Within ML-HSE06, a-Ge₄₇Se₂₉S₂₄ (at.%) (remark: a learned potential made the glass) is found to have an estimated band gap excluding tail states of 2.0 eV. amorphous Si13Te75Se12 was studied in ML-r2SCAN+D3 (remark: a learned potential made the glass), where its estimated band gap excluding tail states equals 1.1 eV. a-Si₀.₈Ta₀.₂O₁.₁₈N₀.₆₁ was studied in ML-HSE06 (remark: a learned potential made the glass), where its estimated electronic band gap taking tail states into account equals 3.3 eV. a-Si₀.₇₆Sr₀.₂₄O₁.₃₅N₀.₂₈ was studied in ML-HSE06 (remark: a learned potential made the glass), where its estimated electronic band gap taking tail states into account equals 4.5 eV. Within ML-HSE06, amorphous Sb26As10Te54S10 (remark: a learned potential made the glass) is found to have an estimated band gap excluding tail states of 1.3 eV. amorphous As43Ge51Se6 was studied in ML-HSE06 (remark: a learned potential made the glass), where its estimated band gap excluding tail states equals 1.5 eV. a-Sc₀.₃₃Al₀.₃Si₀.₂₆Mg₀.₁₁O₁.₂₉N₀.₁₉ was studied in ML-r2SCAN (remark: a learned potential made the glass), where its estimated electronic band gap taking tail states into account equals 3.4 eV. Within ML-r2SCAN, amorphous Si78Al22 oxynitride with 38% N (remark: a learned potential made the glass) is found to have an estimated electronic band gap taking tail states into account of 3.7 eV. Within ML-HSE06, amorphous Se57Al37Y6 oxide (remark: a learned potential made the glass) is found to have an estimated electronic band gap taking tail states into account of 4.7 eV. Within ML-HSE06, amorphous As31Sb4Te55Se10 (remark: a learned potential made the glass) is found to have an estimated band gap excluding tail states of 1.4 eV. Within ML-r2SCAN+D3, a-As₄₁Se₁₁S₄₈ (at.%) (remark: a learned potential made the glass) is found to have an estimated band gap excluding tail states of 2.0 eV. a-(SiO₂)₀.₇₇₈(La₂O₃)₀.₁₁₁(MgO)₀.₁₁₁ was studied in ML-HSE06 (remark: a learned potential made the glass), where its estimated electronic band gap taking tail states into account equals 5.7 eV. Within ML-HSE06, amorphous Y68Mg24Ta8 oxide (remark: a learned potential made the glass) is found to have an estimated electronic band gap taking tail states into account of 4.9 eV. Within ML-HSE06, amorphous Mg76Al13Ta11 oxynitride with 20% N (remark: a learned potential made the glass) is found to have an estimated electronic band gap taking tail states into account of 3.8 eV. amorphous As26Si13Te32Se29 was studied in ML-r2SCAN+D3 (remark: a learned potential made the glass), where its estimated band gap excluding tail states equals 1.4 eV. Within ML-r2SCAN, a-Si₀.₆₉Y₀.₂₁Ta₀.₁O₁.₃N₀.₄₃ (remark: a learned potential made the glass) is found to have an estimated electronic band gap taking tail states into account of 3.1 eV. a-(SiO₂)₀.₆(La₂O₃)₀.₂₅(TiO₂)₀.₁₅ was studied in ML-HSE06 (remark: a learned potential made the glass), where its estimated electronic band gap taking tail states into account equals 5.0 eV. Within ML-r2SCAN, a-(Al₂O₃)₀.₅₂₈(SiO₂)₀.₄(Y₂O₃)₀.₀₇₂ (remark: a learned potential made the glass) is found to have an estimated electronic band gap taking tail states into account of 4.4 eV. a-SiO₂–SrO (84 mol% SiO₂, 16 mol% SrO) was studied in ML-r2SCAN (remark: a learned potential made the glass), where its estimated electronic band gap taking tail states into account equals 4.4 eV. Within ML-HSE06, a-(Al₂O₃)₀.₅₂₄(MgO)₀.₃₃₃(La₂O₃)₀.₀₆₃(SiO₂)₀.₀₇₉ (remark: a learned potential made the glass) is found to have an estimated electronic band gap taking tail states into account of 5.2 eV. amorphous Si55Sr25Ti20 oxynitride with 25% N was studied in ML-r2SCAN (remark: a learned potential made the glass), where its estimated electronic band gap taking tail states into account equals 2.4 eV. amorphous Ge32Te52Si16 was studied in ML-r2SCAN+D3 (remark: a learned potential made the glass), where its estimated band gap excluding tail states equals 1.1 eV. Within ML-r2SCAN+D3, a-Sb₄₃S₅₇ (at.%) (remark: a learned potential made the glass) is found to have an estimated band gap excluding tail states of 1.8 eV. Within ML-r2SCAN+D3, a-Ge₂₂As₄₇Se₆S₂₅ (at.%) (remark: a learned potential made the glass) is found to have an estimated band gap excluding tail states of 1.5 eV. a-Ga₁₄Sb₂₃Te₂₁S₄₂ (at.%) was studied in ML-r2SCAN+D3 (remark: a learned potential made the glass), where its estimated band gap excluding tail states equals 1.4 eV. a-Ge₂₆Si₆Se₆₈ (at.%) was studied in ML-r2SCAN+D3 (remark: a learned potential made the glass), where its estimated band gap excluding tail states equals 1.8 eV. amorphous As70Ta30 oxide was studied in ML-r2SCAN (remark: a learned potential made the glass), where its estimated electronic band gap taking tail states into account equals 3.4 eV. Within ML-HSE06, amorphous Si62Sc27Y11 oxide (remark: a learned potential made the glass) is found to have an estimated electronic band gap taking tail states into account of 5.7 eV. Within ML-r2SCAN, amorphous Ta50S50 oxynitride with 21% N (remark: a learned potential made the glass) is found to have an estimated electronic band gap taking tail states into account of 2.5 eV. a-(SiO₂)₀.₅₅(MgO)₀.₄₅ was studied in ML-HSE06 (remark: a learned potential made the glass), where its estimated electronic band gap taking tail states into account equals 5.4 eV. Within ML-HSE06, a-Ge₁₇Si₇Se₇₆ (at.%) (remark: a learned potential made the glass) is found to have an estimated band gap excluding tail states of 2.4 eV. Within ML-r2SCAN, amorphous Al76Ta19Si5 oxide (remark: a learned potential made the glass) is found to have an estimated electronic band gap taking tail states into account of 3.9 eV.